# Values estimated by a neural network for materials that may not exist (not first-principles results)

Formula, Theory, Result
a-Te44Sb33Se23, an ML model of a learned potential, mass density 5.8 g cm⁻³
trigonal lithium hexafluorozirconate, ML-r2SCAN, effective hole mass 6 m0